In place of calculations or measurements, all entries below give a machine-learned model's estimate of what the named method would yield. Some random noise has been added.

The estimated r2SCAN meta-GGA data give the impurity-modified work of separation for the Tl(0001)/Mo2C(110) boundary decorated with 13.4 boron atoms per square nanometre (remark: not checked against measurements) as about 0.6 J/m2.
The entry for Ag(111) deposited over carbon at a dose of 1.0e15 cm^-2 on MoB(112) (remark: not checked against measurements) records the estimated r2SCAN meta-GGA work of separation as about 1.0 J/m2.
We consider Au(001) bonded to Li2SiO3(100) with hydrogen at a coverage of 0.58 ML in between (remark: this method failed a lab check: a work of adhesion's change between two substrates), for which the estimated r2SCAN+rVV10 work of adhesion (energy per area to part the interface into relaxed surfaces, leaving the impurity where the energy is lower) is about 0.4 J/m2.
Estimated r2SCAN meta-GGA work of separation (relaxed separated slabs minus the joined interface, per unit area, with the impurity on its preferred side) for an overlayer of W(110) on LaOBr(001) with 10.5 chromium atoms per square nanometre at the buried interface (remark: not checked against measurements): 0.7 J/m2.
For a layer of Cd(0001) on a substrate of TiO2-ended BaTiO3(001) with carbon at a coverage of 1/3 ML sandwiched between them (remark: this method failed a lab check: a work of adhesion's change between two substrates), estimated r2SCAN+rVV10 gives the relaxed work of adhesion as 0.77 J/m2.
Using estimated r2SCAN+rVV10, we find that the relaxed interfacial work of separation for an overlayer of Al(111) on B-ended AlB2(0001) with a sheet density of 9.7e14 chlorine atoms per cm² at the buried interface (remark: this method has passed no lab check, and failed one on pairs that react) is 0.27 J/m2.
Estimated r2SCAN+rVV10 puts the relaxed separation energy per unit area for the Pb(001)-on-RhSi(110) interface carrying magnesium at 1.19 monolayer coverage (remark: this method has passed no lab check, and failed one on pairs that react) at 1.4 J/m2.
[estimated r2SCAN meta-GGA] The separation energy per unit area (after relaxation, impurity kept on the side that minimizes the energy) for AgMg(110) in contact with Mg-ended MgB2(0001) across an interface containing 6.7 atoms/nm² of sulfur (remark: not checked against measurements) is 0.96 J/m2.
The table lists the estimated r2SCAN meta-GGA relaxed adhesion energy (work per area to split the interface, minimized over which surface keeps the impurity) for Bi(0001) on ZnO(10-10) with a sheet density of 6.0e14 titanium atoms per cm² where the two meet (remark: not checked against measurements) as 1.55 J/m2.
Q: What is the estimated r2SCAN+rVV10 relaxed work of separation (cost per unit area of detaching the film, with the impurity on the more favourable face) for K(110) bonded to LaB6(111) with 2.25 ML of aluminum in between (remark: this method has passed no lab check, and failed one on pairs that react)? A: about 0.9 J/m2.
Estimated r2SCAN+rVV10 predicts the relaxed interfacial work of separation for the CuAu(101)/TaB(111) interface with zirconium at a dose of 7.4e14 cm^-2 (remark: this method has passed no lab check, and failed one on pairs that react) to be 3.4 J/m2.
Estimated work of separation after relaxation for the Li(110)-on-α-silicon nitride-structured Si3N4(0001) interface carrying 8.7e14 atoms/cm² of oxygen (remark: not checked against measurements) (estimated r2SCAN meta-GGA): 0.5 J/m2.
Our estimated r2SCAN meta-GGA estimate of the work of adhesion (energy per area to part the interface into relaxed surfaces, leaving the impurity where the energy is lower) for Au(111) bonded to Sc2O3(110) with 2.9e14 atoms/cm² of hydrogen in between (remark: not checked against measurements) is 0.7 J/m2.
Applied to the Ag(111)/VN(001) stack with carbon at a coverage of 0.17 ML between the layers (remark: not checked against measurements), estimated r2SCAN meta-GGA gives the relaxed film-substrate work of separation as 1.1 J/m2.
Modelling Bi(0001) on tungsten carbide-structured TaN(10-10) with 8.9 atoms/nm² of oxygen trapped beneath the film (remark: this method has passed no lab check, and failed one on pairs that react) with estimated r2SCAN+rVV10, one finds that the relaxed film-substrate work of separation is 1.0 J/m2.
As for the TiN(001)/tungsten carbide-structured TaN(10-10) stack with hydrogen at 11.9 atoms per nm² between the layers (remark: this method has passed no lab check, and failed one on pairs that react), the interfacial work of separation (both surfaces relaxed, impurity retained by the one that binds it more strongly) with estimated r2SCAN+rVV10 comes out at 0.9 J/m2.
In this work, the impurity-modified work of separation for B-ended MoB2(0001) covered first with hydrogen at 11.3 atoms per nm² and then with Na(110) (remark: not checked against measurements) at the estimated r2SCAN meta-GGA level is 1.1 J/m2.
